These notes report only estimates from a machine-learned model of what the named methods would give, not calculations or measurements. Some random noise has been added.

Surrogate HSE06 puts the neutral binding energy (referenced to the two isolated neutral defects, positive if pairing is favoured) for a single Cr interstitial with Co substituting for In as its nearest neighbour in InP (F-43m) at about 1.9 eV.
We report the surrogate HSE06 pairwise binding energy for Se at a site normally held by Mo and a single H adatom on neighbouring sites in monolayer MoTe2 (remark: all defects neutral) as 0.9 eV.
We report the surrogate HSE06 defect-pair binding energy (all species neutral, positive for attraction) for the first-neighbour pair formed by a single Cr interstitial and a single Bi atom replacing Se in ZnSe (F-43m) as 2.50 eV.
Estimated binding energy (neutral pair relative to its separate neutral parts, positive if bound) for a vacancy left by a missing Se atom immediately neighbouring an added Sc atom on top of the layer in monolayer MoSe2 (surrogate HSE06): about 3.08 eV.
According to surrogate HSE06, the complex binding energy (sum of the two neutral formation energies minus that of the neutral pair) for a pair of adjacent defects in monolayer MoS2 comprising an added Pt atom on top of the layer and an extra Ag atom on the monolayer equals about 1.8 eV.
The pair binding energy (energy of the isolated neutral defects minus that of the neutral pair) obtained with surrogate HSE06 for the first-neighbour pair formed by the Sc_i defect and the Ru_i defect in zinc-blende ZnTe is 1.56 eV.
The surrogate HSE06 prediction for the binding energy (separated minus paired, all defects neutral) of a pair of adjacent defects in bulk 2H-WSe2 comprising an extra Fe atom between lattice sites and Zr occupying one W site is 1.58 eV.
For the nearest-neighbour configuration of interstitial Zn and the Si-on-P substitution in InP, the defect binding energy (pair and separate parts all uncharged, positive means bound) expected from surrogate HSE06 is 2.0 eV.
In the surrogate HSE06 description of substitutional S on the O site immediately neighbouring substitutional In on the La site in La2O3 (remark: all defects neutral), the defect-pair binding energy is 0.57 eV.
Here the pair binding energy (neutral charge states, negative if unbound) for crystalline InGaZnO4, with Ga and Zn ordered in rows with W at a site normally held by Zn sitting right next to a vacancy left by a missing O atom is given by surrogate HSE06 as 0.0 eV.
Within the surrogate HSE06 approximation, the neutral-state binding energy for orthorhombic Si2N2O containing one Sr atom in place of a host Si atom and one Cr atom in place of a host Si atom as nearest neighbours takes the value about 2.4 eV.
The surrogate HSE06 result for the binding energy (neutral pair relative to its separate neutral parts, positive if bound) of one Mo atom in an interstitial position next to the Si_O substitutional defect in hexagonal La2O3 is 3.2 eV.
For reference, the surrogate HSE06 binding energy (separated minus paired, all defects neutral) for an interstitial W atom and interstitial Fe on neighbouring sites in AlN (P63mc) is 1.2 eV.
In surrogate HSE06, the defect-pair binding energy associated with the first-neighbour pair formed by C on the Te sublattice and interstitial Nb in zinc-blende ZnTe (remark: all defects neutral) is 3.50 eV.
Using surrogate HSE06, we find that the neutral-pair binding energy (positive when the pair is more stable than its separate neutral parts) for the nearest-neighbour pair of Ge on the Ga sublattice and the Ca_Ga substitutional defect in In0.5Ga0.5As, with In and Ga in alternate (001) planes (the real alloy is mostly random) is 0.87 eV.
The surrogate HSE06 result for the association energy (energy released on pairing, with all species neutral) of monolayer WS2 containing the S adatom and Se substituting for S as nearest neighbours is 0.60 eV.
